Estimated by a model fitted to DFT

Formula & Space group & System & Functional & Result \\
\hline
4H-SiC & - & O atom occupying a C lattice site complexed with a Li interstitial defect & ML-estimated HSE06 & E_bind for (O_{C}–Li_{i})^+3 formed from O_{C}^+2 + Li_{i}^+1 (positive = bound) -0.86 eV \\
wurtzite GaN & No. 186 & Ga interstitial complexed with a Ga interstitial & surrogate HSE06 & E_bind for neutral defects (positive = bound) 1.37 eV \\
alpha-Al2O3 & - & Be atom occupying an Al lattice site complexed with a Cr interstitial defect & ML-estimated HSE06 & E_bind for (Be_{Al}–Cr_{i})^+2 formed from Be_{Al}^-1 + Cr_{i}^+3 (positive = bound) 2.43 eV \\
monoclinic HfO2 & P21/c & P on O's site next to Sc on Hf's site & ML-predicted HSE06 & E_bind for (P_{O}–Sc_{Hf})^+4 formed from P_{O}^+5 + Sc_{Hf}^-1 (positive = bound) 1.81 eV \\